Task: estimate the ML-r2SCAN result for Co2Ge3Te3 in R-3, No. 148 (remark: without LO-TO splitting).
Answer: top zone-centre optical mode 274 cm^-1

Q: What does ML-r2SCAN+rVV10 give for antiperovskite Ti3InN(100) grown on tetragonal Ba2TiSi2O8(100) (remark: this method failed a lab check)?
A: The interfacial work of separation is 1.34 J m-2.

Task: estimate the ML-r2SCAN result for the VMo2S6 (0001) surface in P-3m1, No. 164.
Answer: work function Φ 5.72 eV

Q: What does an ML model of a learned potential give for glassy Si-Ti-O-N (cation ratio Si:Ti = 97:3, N/(N+O) = 0.2)?
A: The volumetric mass density is 2.43 g cm⁻³.